Properties predicted by machine learning for real and hypothetical materials:

1. Zn0.75Cd0.25S0.8125Se0.1875/Zn0.875Mg0.125S on InAs(110): ML-HSE06 with spin–orbit coupling (remark: this method failed a lab check) band offset CBM(second layer) − CBM(first layer) 0.22 eV
2. La2W5O13 (P-1): ML-r2SCAN+rVV10 predicted bandgap 0.82 eV
3. MgHg8Zn3S12 (Fmm2): ML-r²SCAN low-frequency dielectric constant 16.8
4. CdZnTe2 (100) [P-4m2] [zincblende (110)]/LaSF (001) [P4/nmm] heterostructure: ML-r2SCAN+rVV10 with HSE06 band edges band offset VBM(film) − VBM(substrate) 1.84 eV
5. Sb (I4_1/amd), isolated Ga solute atom: ML-r²SCAN solution energy relative to the elemental solute 0.04 eV
6. Sb(0001) on GaPO4(01−12) (berlinite structure): ML-r2SCAN+rVV10 with HSE06 band edges electron injection barrier 2.20 eV
7. La8CuGa2 (C2/m): ML-r²SCAN Drude plasma energy ħΩ_p 2.26 eV
8. RhIrAs (F-43m), (211) surface plane: ML-r²SCAN work function 4.89 eV